Surrogate-model predictions:

We ran ML-r2SCAN on Zr3V (Immm) and found that its Debye temperature is 307 K.